# A fitted model's guesses for real and hypothetical materials (not calculations)

ML-HSE run on amorphous S56Sr29La15 oxynitride with 23% N (remark: a learned potential made the glass) finished: predicted gap with tail states = 4.36 eV